Estimated by a model fitted to DFT

compound  space group  case  functional  result
monoclinic HfO2  P21/c  C on O's site next to interstitial Fe  ML-predicted HSE06  binding energy (positive if they attract) (between neutral defects) 2.85 eV
4H-silicon carbide  -  gold replacing carbon neighboring boron replacing silicon  ML-HSE06  binding energy (positive if they attract) (Au_C(0) + B_Si(-1) → Au_C–B_Si(-1)) 1.46 eV